# Machine-learning estimates for possibly hypothetical materials (not simulated directly)

Formula, Symmetry, System, Functional, Percentage of lattice thermal conductivity from wave-like tunnelling
triclinic BeLi2GeO4, No. 1, absolute temperature 300 K, ML-r²SCAN, 1.8
rhombohedral dysprosium uranium oxide (Dy6UO12), No. 148, absolute temperature 300 K, ML-r²SCAN, 8.1
cubic potassium magnesium bromide (K6MgBr8), No. 225, absolute temperature 300 K, ML-r2SCAN+rVV10, 19.8
MgCdS2, P-4m2, at 300 K, ML-r²SCAN, 0.8
monoclinic Sn2Ga2Zn2Sr5As10, No. 4, absolute temperature 300 K, ML-r2SCAN+rVV10, 12.3
orthorhombic Ba6CoC2N7, No. 18, absolute temperature 300 K, ML-r²SCAN, 28.0
monoclinic calcium magnesium lead oxide (Ca4Mg2Pb3O12), No. 3, absolute temperature 300 K, ML-r²SCAN, 21.5
monoclinic CdLi2GeTeS3, No. 8, absolute temperature 300 K, ML-r²SCAN, 2.1
trigonal Be3CdCu2TePbO10, No. 163, absolute temperature 300 K, ML-r2SCAN+U, 17.4
triclinic scandium sulfide (ScS2), No. 2, absolute temperature 300 K, ML-r2SCAN+rVV10, 4.5
monoclinic CHoW2O8, No. 13, absolute temperature 300 K, ML-r²SCAN, 15.1
La3Hg2N7O24, P21, at 300 K, ML-r2SCAN+rVV10, 46.6
Mg3Si3Ge3WN12, Cmc21, at 300 K, ML-r²SCAN, 1.7
orthorhombic Rb2SbO6Nb, No. 62, absolute temperature 300 K, ML-r²SCAN, 17.4
CaNiSi2O6, C2/c, at 300 K, ML-r2SCAN+U, 6.1
orthorhombic BiCa3CNF2, No. 62, absolute temperature 300 K, ML-r²SCAN, 10.2